At the ML-r²SCAN level, Ge0.38Al0.35Pb0.27O1.555 glass (remark: a learned potential made the glass) shows a DC dielectric constant of 11.
According to ML-r²SCAN, amorphous Hf71Nb21Bi8 oxide (remark: a learned potential made the glass) has a DC dielectric constant of 21.
At the ML-r²SCAN level, In0.48Zn0.38Hf0.07Sn0.07O1.38 glass (remark: a learned potential made the glass) shows a DC dielectric constant of 16.
According to ML-r²SCAN, SiYOxNy glass (Si:Y = 61:39, O:N = 67:33) (remark: a learned potential made the glass) has a DC dielectric constant of 11.
At the ML-r²SCAN level, Ge2S50Sb37Te11 glass (remark: a learned potential made the glass) shows a DC dielectric constant of 25.
According to ML-r²SCAN, Sn0.77Mg0.12W0.07In0.04O1.93 glass (remark: a learned potential made the glass) has a DC dielectric constant of 15.
According to ML-r²SCAN, SiYAlOxNy glass (Si:Y:Al = 50:26:24, O:N = 82:18) (remark: a learned potential made the glass) has a DC dielectric constant of 10.
According to ML-r²SCAN, TaScOxNy glass (Ta:Sc = 80:20, O:N = 84:16) (remark: a learned potential made the glass) has a DC dielectric constant of 22.
According to ML-r²SCAN, Nb0.36Ti0.25B0.25Hf0.14O2.055 glass (remark: a learned potential made the glass) has a DC dielectric constant of 18.
At the ML-r²SCAN level, Sr0.66La0.34O1.17 glass (remark: a learned potential made the glass) shows a DC dielectric constant of 17.
According to ML-r²SCAN, amorphous Sn70W22As8 oxide (remark: a learned potential made the glass) has a DC dielectric constant of 14.
At the ML-r²SCAN level, Si0.62B0.34Ti0.04O1.83 glass (remark: a learned potential made the glass) shows a DC dielectric constant of 3.8.